Learned estimates of DFT results for possibly hypothetical materials:

1L SnSe contacted by Y(0001)
functional: ML-r2SCAN+rVV10 with HSE06 band edges
remark: this method failed a lab check
n-SBH: 0.71 eV

Er0.8Si0.2O0.97N0.42 on GaN
functional: ML-r2SCAN with hybrid band edges
remark: a learned potential made the glass; this method failed a lab check; 4f levels left out
ΔEc (insulator relative to the semiconductor): 1.41 eV

YCu5(10-10)/InSe(0001) [P-6m2] interface
functional: ML-r2SCAN+rVV10
remark: this method failed a lab check
work per unit area to separate the interface into two free surfaces: 1.51 J/m²

Tl2CdNiSb2Cl12 (R3)
functional: ML-r2SCAN+U+rVV10
average electron effective mass: 12.1 m₀

CaRh2Se2F4 (I4/mmm), (001) surface
functional: ML-r2SCAN
ionisation energy: 5.73 eV

amorphous SiO2/HfO2 with an oxide layer of 75% Ag and 25% Cs
functional: ML-r2SCAN
remark: a learned potential made the glass; this method failed a lab check; the HfO2 is largely crystalline
threshold voltage shift ΔVth: -1.351 V

In3GaN2(0001) (P6_3/mmc)
functional: ML-r2SCAN
workfunction: 3.83 eV

β-Al1.25In0.5Ga0.25O3–β-Ga2O3 heterointerface on a (010) β-Al1.25Ga0.75O3 substrate
functional: an ML model of a dielectric-dependent hybrid+SOC
remark: this method failed a lab check
Ev(first layer) - Ev(second layer): -0.06 eV

MgBiSe2Br (C2/m)
functional: ML-r2SCAN+rVV10
average electron effective mass: 0.35 m₀

Cu3ZnNb4(10-12) (P6_3/mmc)
functional: ML-r2SCAN
workfunction: 4.09 eV

Co(0001)–HfO2(210) (polar orthorhombic hafnia structure) interface
functional: ML-r2SCAN+rVV10 with HSE06 band edges
n-SBH: 2.66 eV

Zr23S32(121) (P1)
functional: ML-r2SCAN+rVV10
specific surface energy: 0.93 J/m²

a-Ti0.54Y0.17Zr0.15B0.14O1.44N0.27
functional: ML-r2SCAN+rVV10
remark: a learned potential made the glass
modulus of elasticity: 127 GPa

ReY2B6 (Pbam)
functional: ML-r2SCAN
shear modulus G: 195 GPa

1L SnO contacted by TaS2
functional: ML-r2SCAN+rVV10 with HSE06 band edges
remark: this method failed a lab check
n-SBH: 3.28 eV

Li2Be13S14 (P3m1)
functional: ML-HSE06
estimated E_gap: 3.32 eV